Machine-learning estimates for possibly hypothetical materials (not first-principles results):

ML-r²SCAN predicts that tetragonal Ag₅La₄Ca (space group P4/mmm) has a plasma frequency of 4.2 eV.
ML-r2SCAN with HSE06's shift predicts that a-Si–Zn–Ti–Y–O (14 at.% Si, 11 at.% Zn, 7.2 at.% Ti, 5.7 at.% Y and 62 at.% O) (remark: a learned potential made the glass; this method failed a lab check) has an estimated Tauc gap of 4.5 eV.
ML-r2SCAN+rVV10 with HSE06 band edges gives a substitutional lithium impurity at the mercury site in tetragonal ordered Mg₀.₅Hg₀.₅Se (space group P4̄m2) (in the growth environment that most promotes this defect) (remark: further charges may be stable) a formation energy with Fermi level in mid gap of 0.4 eV.
ML-r²SCAN predicts that monoclinic zinc metagermanate(0 0 1) surface (space group P2₁/c) has an ionization potential of 7.1 eV.
ML-r2SCAN with HSE06 band edges predicts that TiGe₂ on an AlN(0001̄) substrate (remark: this method failed a lab check) has an electron barrier of 2.4 eV.
ML-r2SCAN+U gives trigonal Sr₃P₂NbS₉ (space group P3̄m1) a shear modulus of 20 GPa.
ML-r2SCAN with HSE06's shift gives amorphous Ni68Zr32 oxynitride with 56% N (remark: a learned potential made the glass; this method failed a lab check) an estimated Tauc gap of 2.8 eV.
ML-r2SCAN+U and HSE06 predicts that monoclinic CaCu₂NiGeBi₃O₁₀ (space group C2/m) has an electronic permittivity of 5.4.
ML-HSE06+D3 gives Cd12Te9Mo4S17 (space group Pmm2) a formation energy of -0.5 eV per atom.
ML-r²SCAN predicts that LiLa2MoO6 (space group P21/c) has a hole mass of 8 m_e.
ML-r2SCAN with HSE06 band edges predicts that Li on Sr's site in SrMgP3O2N5 (space group P21/c) (remark: further charges may be stable) has a transition level above valence band (0/-1) of 1.0 eV.
an ML model of a learned potential predicts that amorphous As96Sc4 oxynitride with 33% N has a density of 4.0 g/cm³.
ML-r²SCAN predicts that Pd₂Si on a GaN(0001) substrate has an interface energy of 1.7 J/m².
ML-r²SCAN predicts that amorphous La76Al21Y3 oxynitride with 45% N (remark: a learned potential made the glass) has a static dielectric constant of 26.
ML-HSE06 + spin-orbit coupling predicts that the SiGe (Ge fraction 0.75)/SiGe (Ge fraction 0.34375) interface, strained to Si (001) (remark: this method failed a lab check) has a hole barrier from the first layer into the second of 0.4 eV.
ML-r2SCAN+rVV10 predicts that Ni5Pt4 (space group P31m) has a formation energy of -0.1 eV per atom.